Compound & Symmetry & Case & Method & Formation energy [eV] \\
\hline
Ru₆Ga₄MgTlO₁₆ & R3̄m & neutral missing O atom (VO), O-rich limit & ML-r²SCAN & 3.72 \\
ordered Sn₀.₂Ge₀.₈Te₀.₈S₀.₂ & R3m & neutral missing S atom (VS), S-rich limit & ML-r²SCAN & 2.07 \\